Machine-learning estimates, not calculations

Cr2AlC (0001) grown on Sr4As2O (101) / surrogate r²SCAN+rVV10 (remark: this method failed a lab check: work of separation) / work of separation 1.76 J/m²
Zr5Ge3 (10-10) grown on bcc W (110) / surrogate r²SCAN+rVV10 / work of separation 4.89 J/m²
Pd(111) on TiSi(001) (FeB structure) / surrogate r²SCAN+rVV10 (remark: this method has passed no lab check, and failed one on pairs that react) / work of separation 4.19 J/m²
P-4m2 InGaSb2(001) [zincblende (100)] on F-43m TmNiSb(100) / surrogate r²SCAN+rVV10 / work of separation 1.81 J/m²